Properties predicted by machine learning for real and hypothetical materials (not simulated directly)

We ran ML-r²SCAN on intermetallic BaCaPd4In4 (C2, #5) and found that its predicted band gap is 0.0 eV.

We ran ML-r2SCAN+rVV10 on C27H18Br2 (C2, #5) and found that its predicted band gap is 2.7 eV.

When SmYNiB (P63mc) is calculated with ML-r²SCAN (remark: 4f levels left out), the predicted band gap is 0.0 eV.

When Au5Ru2Pd4Fe10V12 (Cm, #8) is calculated with ML-r²SCAN, the predicted band gap is 0.0 eV.

We ran ML-r2SCAN+rVV10 on intermetallic Mg6ReGa2 (P-62m, #189) and found that its predicted band gap is 0.0 eV.

We ran ML-r²SCAN on the magnesium iridium carbide Mg2Ir6C (P4/mmm, #123) and found that its predicted band gap is 0.0 eV.

When intermetallic Rh3Zn2In2 (C2/m, #12) is calculated with ML-r²SCAN, the predicted band gap is 0.0 eV.

When C3O2S2F4 (P2_1/c, #14) is calculated with ML-r2SCAN+rVV10, the predicted band gap is 3.8 eV.